Predictions of a model fitted to DFT

* SrPr2Co18Ge12 (Fmmm): ML-DFT-LDA (remark: 4f levels left out) estimated electronic band gap 0.00 eV
* BeMnO₂ (Pca2₁): ML-r2SCAN+U estimated electronic band gap 2.73 eV
* Si₂GeO₂ (Pnma): ML-r2SCAN+rVV10 estimated electronic band gap 1.17 eV
* Rh₂TiSb (I4/mmm): ML-r2SCAN meta-GGA estimated electronic band gap 0.00 eV
* Ca₃Ni₆Ge₂ (Im3̄m): ML-DFT (PBEsol) estimated electronic band gap 0.00 eV
* Y₂FeSn₃Sb₃Ir (I4mm): ML-r2SCAN meta-GGA estimated electronic band gap 0.00 eV
* Ba2AlVO6 (P21/c): ML-r2SCAN+rVV10 estimated electronic band gap 1.86 eV
* Mo₃NiB₄ (Pmm2): ML-r2SCAN meta-GGA estimated electronic band gap 0.00 eV
* Cd₁₂Zn₃VS₁₆ (I4̄3m): ML-r2SCANh estimated electronic band gap 1.28 eV
* Ag2Te3 (R-3m): ML-r2SCAN+rVV10 estimated electronic band gap 0.00 eV
* TlRuO₃ (P1): ML-r2SCAN meta-GGA estimated electronic band gap 0.00 eV
* CaBe2CdAs2 (P21/m): ML-r2SCAN+rVV10 estimated electronic band gap 0.21 eV